Predictions of a model fitted to DFT for known or invented materials

Cs2HgSnS4 (C2/c) / ML-r2SCAN+rVV10 shifted to the HSE06 gap / ideal solar cell efficiency for a 0.5 μm thick absorber with direct absorption only: 4.1 %
Ba12Al8Ga4Pt3Se36 (P-3) / ML-r2SCAN+rVV10 and r2SCAN / α_h: 3.2
YAg2Zn (Pnma) / ML-r2SCAN meta-GGA / ħω_p,min: 2.58 eV
SrFInGa (P4mm) / ML-r2SCAN meta-GGA / Debye sound velocity v_D: 2.19 km/s
Mn7Fe2B3PbC (P-3m1) / ML-r2SCAN meta-GGA / magnetic polarization J: 0.590 T
amorphous 63HfO2·20BaO·17ZrO2 / ML-r2SCAN+rVV10 (remark: a learned potential made the glass) / average cation coordination: 6.51
Ra4PoBr3 (Cmmm) / ML-r2SCAN+rVV10 / abs. cross section per particle volume (small sphere in water, 400–700 nm): 6.84 μm²/μm³
Ag7SSe (I4/mmm) / ML-r2SCAN+rVV10 / cohesive energy (E_coh): 3.09 eV atom⁻¹
Fm-3m VH2(111) on Pmn21 Cu2HgSiS4(110) / ML-r2SCAN+rVV10 / minimum atom–atom distance between film and substrate: 1.98 Å
YTi8NiAg2 (P-31m) / ML-r2SCAN meta-GGA / maximum on-site magnetic moment: 0.62 μB
Mn2GeO4 (P-42m) / ML-r2SCAN meta-GGA / elastic modulus (E): 87 GPa
Nb2MgVO7 (I4mm) / ML-r2SCAN meta-GGA / effective hole mass for density of states calculations: 9.4 m0